arsenic tritelluride (space group P-1), Te antisite on the As site (Te_As), at the defect's most favorable μ limit
functional: ML-r2SCAN+rVV10 with HSE06 band edges
remark: further charges may be stable
formation energy with the Fermi level at midgap: 0.7 eV